Surrogate-model predictions

cubic GaAs, defect pair of iron in an interstitial position and an arsenic antisite on the gallium site by ML-estimated HSE06 hybrid DFT → pair binding energy (neutral pair from neutral constituents, energy cost of separating the pair) 0.52 eV
ferroelectric orthorhombic HfO₂, defect pair of tin on the hafnium site and arsenic on the oxygen site by ML-HSE06 hybrid DFT (remark: shallow levels aren't counted) → ε(7+/5+) − Ev 0.75 eV
wurtzite AlN (space group P63mc), Sn on Al's site next to Ti on Al's site by surrogate HSE06 hybrid DFT → pair binding energy (p-type limit, EF = Ev, energy cost of separating the pair) -0.53 eV
beta-Si₃N₄, defect pair of sodium in an interstitial position and titanium on the silicon site by ML-estimated HSE06 hybrid DFT → pair binding energy ((Ti_Si-Naᵢ)′ from Ti_Si′ + Naᵢ×, energy cost of separating the pair) 1.6 eV